| formula | space group | system | method | remark | result |
|---|---|---|---|---|---|
| Au3Pd on amorphous HfSiO4 | - | - | ML-DFT-r2SCAN | a learned potential made the glass; this method failed a lab check | metal gate effective work function 5.21 eV |
| amorphous Ta88Pt12 oxide | - | - | an ML model of a learned potential | - | ρ 5.97 g/cc |
| In3Te | No. 189 | - | ML-DFT-HSE06 | - | predicted E_gap 0.00 eV |
| a-Si0.81Zr0.14Ca0.05O0.48N0.98 | - | - | ML-DFT-r2SCAN | a learned potential made the glass | low-frequency dielectric constant 9.9 |
| (130) Lu3Te surface | No. 63 | - | ML-r2SCAN+rVV10 | - | workfunction 3.39 eV |
| Pd2TiSi | No. 139 | - | ML-DFT-r2SCAN | - | formation energy from the elements -0.62 eV/atom |
| Ra3Pt4Al4 | I-43m | (110) surface | ML-DFT-r2SCAN | - | workfunction 2.20 eV |
| (411) Ta5W4 surface | No. 139 | - | ML-DFT-r2SCAN | - | workfunction 4.29 eV |